a tetragonal Zr3Te(110)/cubic Au(100) junction, coincidence cell 3 was studied in ML-r²SCAN+rVV10 (remark: this method failed a lab check), where its work of separation (WoS) equals 4.0 J/m2.

Within ML-r²SCAN+rVV10 with HSE06 band edges, a film of rhombohedral MnTiO3(10-14) on cubic GaAs(100), coincidence cell 2 is found to have a valence band lineup (MnTiO3 measured from GaAs) of -2.3 eV.

a monoclinic Sb2AsS2(20-1)/orthorhombic NbB(111) junction was studied in ML-r²SCAN+rVV10 (remark: this method failed a lab check), where its work of separation (WoS) equals 1.7 J/m2.

Ti5Nb10Al2In4 (Cmme) was studied in ML-r2SCAN meta-GGA, where its G equals 42 GPa.

Within ML-r²SCAN+rVV10, the (001) Ho2PSe surface (Pmmn) is found to have an electron work function of 2.8 eV.

the PdBi2/WSSe monolayer (Se side down) contact was studied in ML-r²SCAN+rVV10, where its ideal work of separation (unrelaxed) equals 0.3 J/m2.

the (20-21) MgB6N6 surface (P-62m) was studied in ML-r2SCAN meta-GGA, where its surface energy equals 2.1 J/m2.

Within ML-HSE06 with spin–orbit coupling, In0.8125Al0.1875As/In0.25Al0.75As on InP(001) (remark: this method failed a lab check) is found to have a valence band lineup (In0.8125Al0.1875As measured from In0.25Al0.75As) of 0.3 eV.

Within ML-r²SCAN and HSE06, Cs2Te5 (C2/m) is found to have a static relative permittivity of 18.

CsCaTlCl6 (P312) was studied in ML-HSE06 hybrid DFT, where its estimated bandgap equals 3.9 eV.

ordered ZrGe0.25Si1.75 (P-1) was studied in ML-r2SCAN meta-GGA, where its compression modulus equals 131 GPa.

Within ML-r2SCAN meta-GGA, the (001) surface of Ca3In2Bi4S12 (C2/m) (from the bulk band edges) is found to have a valence band maximum below the vacuum level of 5.9 eV.

Mn5GeO8 (C2) was studied in ML-r²SCAN+U, where its conduction-band effective mass equals 0.6 mₑ.

Within ML-HSE06 hybrid DFT, Ni on Mg's site in Mg2ZnSe2S (Cmc21) (remark: further charges may be stable) is found to have a (0/-) charge transition level above the VBM of 2.5 eV.

Within ML-r²SCAN+rVV10, a-HfLaTiON (29.7 at.% Hf, 5.4 at.% La, 3.5 at.% Ti, 35.6 at.% O and 25.8 at.% N) (remark: a learned potential made the glass) is found to have a formation energy of -2.8 eV/atom.

Within ML-r²SCAN+U, K5GaO4 (Pbca) is found to have a hole effective mass of 26 mₑ.

Within ML-r2SCAN meta-GGA, the (110) CsY3Zn3Si20 surface (P4_2/mmc) is found to have an electron work function of 3.8 eV.

ScAl3In3As7 (Pm) was studied in ML-r2SCAN meta-GGA, where its formation enthalpy equals -0.6 eV/atom.

Ba and Mg on each other's sites in MgBaF4 (C2/c) (charge: 0) was studied in ML-r²SCAN+U, where its defect formation energy E_form of a closely spaced antisite pair equals 2.6 eV.

The (116) surface of KFeB3As (I4/mmm) was studied in ML-r2SCAN meta-GGA, where its electron work function equals 3.4 eV.

Within ML-r²SCAN+rVV10 with HSE06 band edges, a Ti substitutional on Al (Ti(Al)) in ordered In0.75Al0.25Sb (P-43m) (defect formation energy minimized over growth conditions) (remark: further charges may be stable) is found to have a formation energy (EF = Eg/2) of 1.5 eV.

the (21-32) Y2Pd3H9 surface (P6/mmm) was studied in ML-r2SCAN meta-GGA, where its surface energy equals 0.7 J/m2.

ScSn2 in contact with InGaAs2(001) was studied in ML-r²SCAN with HSE06 band edges (remark: this method failed a lab check), where its electron barrier height equals -0.4 eV.

MoSeO (P6_3mc) was studied in ML-r²SCAN and r²SCAN+rVV10, where its static relative permittivity equals 13.

the interface of AlP0.75Sb0.25 with In0.1875Al0.3125Ga0.5As (substrate: GaAs(110)) was studied in ML-HSE06 with spin–orbit coupling (remark: this method failed a lab check), where its valence band lineup (AlP0.75Sb0.25 measured from In0.1875Al0.3125Ga0.5As) equals -0.3 eV.

Within ML-HSE06 on a learned potential's paths, B diffusing interstitially in B7AsP6 (R32) (ion charge: 3, path: the easiest) is found to have a migration barrier of 0.8 eV.

Within ML-r2SCAN meta-GGA, Rb10Pu6Sc2Cr2O23 (P2_12_12_1) is found to have an estimated bandgap of 0.8 eV.

Within ML-r²SCAN+rVV10, amorphous lead bismuth niobium oxide (Bi/(Pb+Bi+Nb) = 0.38, Nb/(Pb+Bi+Nb) = 0.2) (remark: a learned potential made the glass) is found to have an elastic modulus of 36 GPa.

Within ML-HSE06 hybrid DFT, amorphous Sc74As23Ta3 oxynitride with 34% N (remark: a learned potential made the glass) is found to have an estimated gap with tail states of 3.7 eV.

Within ML-r²SCAN+rVV10 with HSE06 band edges, R-3m NaLuS2(0001) on I41/a SrZnF4(112) is found to have a valence band lineup (NaLuS2 measured from SrZnF4) of 5.0 eV.

bilayer GaOI was studied in ML-r²SCAN+rVV10 (remark: this method failed a lab check), where its reversible work of separation per unit interface area equals 0.23 J/m2.

Within ML-r2SCAN meta-GGA, amorphous SiO2/HfO2 with a mixed-oxide dipole layer (50% La, 50% Sc, 3.6×10¹⁴ cations/cm²) (remark: a learned potential made the glass; this method failed a lab check; the HfO2 is largely crystalline) is found to have a Vth change of -0.42 V.